Approximate values: calculated results with some random noise added.

The table lists the approximate HSE06 trap level E_t − E_v (2+/+) for La_{Hf}–Y_{Zr} in ordered Hf0.5Zr0.5O2 (Pc, ordered alloy) (remark: the host may rearrange around La_Hf–Y_Zr(+2); the host may rearrange around La_Hf–Y_Zr(+1)) as about -0.04 eV.
In this work, the trap level E_t − E_v (6+/5+) for N on O's site next to Nb on Zr's site in monoclinic ZrO2 (P21/c) (remark: N_O–Nb_Zr(+6) may not be converged; N_O–Nb_Zr(+5) may not be converged) at the approximate r2SCAN level is about 0.5 eV.
Checked the approximate r2SCAN trap level E_t − E_v (−/2−) for Ti on W's site in 2H-WS2 (P63/mmc) and got about 0.4 eV.
Note on Si_{Hf}–V_{Hf} in ordered Hf0.5Zr0.5O2 (Pc, ordered alloy) (remark: the host may rearrange around Si_Hf–v_Hf(-1); Si_Hf–v_Hf(-4) may not be converged): trap level E_t − E_v (−/4−) with approximate PBE0 is about 2.35 eV.
The entry for Sr_{Hf}–Sr_{Hf} in ordered Hf0.5Zr0.5O2 (Pc, ordered alloy) (remark: Sr_Hf–Sr_Hf(-4) can rearrange into a lower defect) records the approximate HSE06 pairing energy (positive if bound) for Sr_{Hf}′′ + Sr_{Hf}′′ ⇌ (Sr_{Hf}-Sr_{Hf})′′′′ as -0.9 eV.
Density functional theory with approximate r2SCAN puts the highest saddle-point energy for solute jumps for V_{Ta}-mediated Au_{Ta} diffusion in WC-type tantalum(III) nitride at 2.00 eV.
If you need the pairing energy (positive if bound) for As_{Si}^{•} + Ni_{i}^{×} ⇌ (As_{Si}-Ni_{i})^{•} for As on Si's site next to interstitial Ni in diamond cubic Si (Fd-3m), approximate r2SCAN gives -0.18 eV.
The approximate r2SCAN value of the trap level E_t − E_v (−/2−) for C_{Al}–Zn_{Al} in corundum (aluminum(III) oxide) is 4.56 eV.
Within approximate r2SCAN, the pairing energy (positive if bound) for Mn_{Ga}^{×} + V_{Ga}′ ⇌ (Mn_{Ga}-V_{Ga})′ for Mn on Ga's site next to a vacancy of Ga in wurtzite GaN (P63mc) comes to about 1.5 eV.
For the conduction-band edge of AgNbO3 above that of Y0.5Bi0.5Al0.5Lu0.5O3 of Y0.5Bi0.5Al0.5Lu0.5O3/AgNbO3 on Y0.5Bi0.5Al0.5Lu0.5O3(001) (remark: this method failed a lab check: barrier for electrons), approximate dielectric-dependent hybrid + spin-orbit coupling yields about -1.9 eV.
In the case of Y_{Al}–Zn_{Al} in α-aluminum(III) oxide (R-3c), the pairing energy (positive if bound) for Y_{Al}^{×} + Zn_{Al}^{•} ⇌ (Y_{Al}-Zn_{Al})^{•} from approximate PBE0 is 0.2 eV.
We consider the interface of PbTiO3 with K0.5Ag0.5NbO3 on PbTiO3(001) (remark: this method failed a lab check: barrier for electrons), for which the approximate dielectric-dependent hybrid + spin-orbit coupling conduction-band edge of K0.5Ag0.5NbO3 above that of PbTiO3 is -0.6 eV.
For the energy to transfer the dopant from the AlAs interior to the interface for Si substituting for Al or Ga at the AlAs/GaAs(001) interface (sheet concentration of 1.56×10¹⁴ atoms/cm²), the approximate HSE06 value is about -0.03 eV.
The valence-band edge of Si0.8125Ge0.1875 above that of Si0.5Ge0.5 for Si0.8125Ge0.1875/Si0.5Ge0.5 on Si0.5Ge0.5(001), according to approximate HSE06 + spin-orbit coupling, is -0.26 eV.
We consider the O-segregated Σ3(111) Cu GB (3-fold cell, interstitial site 3), for which the approximate LDA (Quantum ESPRESSO, on a learned potential's structure) segregation energy per point defect is about -0.31 eV.
Checked the approximate r2SCAN metastable trap level E_t − E_v (2+/+) for Ge_{Y}–H_{i} in cubic yttrium sesquioxide (Ia-3) and got 2.86 eV.
Evaluating the formation energy of a vacancy for V_{Ir}-mediated Al_{Ir} diffusion in fcc iridium with approximate r2SCAN gives about 0.93 eV.
